tetragonal BaZrN₂(001) contacted by β-MoTe₂(001) by ML-r2SCAN+rVV10 with HSE06 band edges (remark: this method failed a lab check) -> electron injection barrier 1.55 eV